Estimated by a model fitted to DFT

Substitutional oxygen on the nitrogen sublattice beside potassium on the aluminum site in wurtzite AlN was studied in ML-HSE06, where its pair binding energy (K_Al(+1) + O_N(+1) → K_Al–O_N(+2)) equals 0.91 eV.